Surrogate-model predictions

Compound & Theory & Remark & Result \\
\hline
Ti5Si3(10-10) grown on InTaO4(110) & estimated r2SCAN+rVV10 & this method failed a lab check: work of separation & work of separation per unit area 3.3 J m-2 \\
Pd7Se4(010) grown on RhF3(01-12) & estimated r2SCAN+rVV10 & this method failed a lab check: work of separation & work of separation per unit area 1.4 J m-2 \\
Ti2GaC(0001) grown on TaON(100) & estimated r2SCAN+rVV10 & this method failed a lab check: work of separation & work of separation per unit area 3.95 J m-2 \\
Nb2C(100) grown on KCl(100) & estimated r2SCAN+rVV10 & this method failed a lab check: work of separation & work of separation per unit area 0.59 J m-2 \\
Au(111) grown on MoC(10-10) & estimated r2SCAN+rVV10 & - & work of separation per unit area 2.42 J m-2 \\
film of Ni(111) on litharge-type PbO(001) & estimated r2SCAN+rVV10 & this method failed a lab check: a work of adhesion's change between two substrates & interface separation energy 1.13 J m-2 \\
film of CuAu(101) on andalusite-type Al2SiO5(101) & estimated r2SCAN+rVV10 & this method failed a lab check: a work of adhesion's change between two substrates & interface separation energy 0.71 J m-2 \\
NbPd3(101) grown on Ni3Si(110) & estimated r2SCAN+rVV10 & - & work of separation per unit area 5.54 J m-2 \\
FePt(100) grown on AlSb(110) & estimated r2SCAN+rVV10 & this method failed a lab check: work of separation & work of separation per unit area 2.3 J m-2 \\
HoTl(111) grown on GdAlO3(110) & estimated r2SCAN+rVV10 & this method failed a lab check: work of separation & work of separation per unit area 2.06 J m-2 \\
KAlF4(001) grown on BaS3(001) & estimated r2SCAN+rVV10 & - & work of separation per unit area 0.17 J m-2 \\
ZrSi(010) grown on SrH2(001) & estimated r2SCAN+rVV10 & this method failed a lab check: work of separation & work of separation per unit area 0.95 J m-2 \\